compound, symmetry, system, method, wavenumber below which vibrational modes carry 50% of the heat current [cm^-1]
AlLaTeO6, "P312, #149", at a temperature of 300 K, ML-r2SCAN+U, 76